Estimates, from a fitted model

# ML-estimated c-axis length [Å]; ML-estimated average atomic volume [Å³]; ML-estimated total thermal conductivity [W/(m K)]; ML-estimated formation energy [eV/atom]
Ag0.15Li0.85Cu0.2Al0.3Co0.5O2 (R-3m, no. 166) 21.25 8.9 4.51 -1.9
C2Rh (I4/mcm, no. 140) 5.33 9.8 29.0 0.34
Sr2AlO3FeP (P4/nmm, no. 129) 13.65 14.5 3.04 -2.5
La0.89Fe1.9Bi0.11P2 (I4/mmm, no. 139) 11.24 16.6 3.49 -0.9
CuFe0.89Mn0.11O2 (R-3m, no. 166) 18.83 11.3 5.4 -1.4
BaNi1.74Co0.26As2 (I4/mmm, no. 139) 13.34 20 12.3 -0.70
AsGdIr4 (P6/mmm) 5.24 16.7 9.9 -0.52
Yb3SiAgSe7 (P63, no. 173) 6.47 23 0.73 -1.4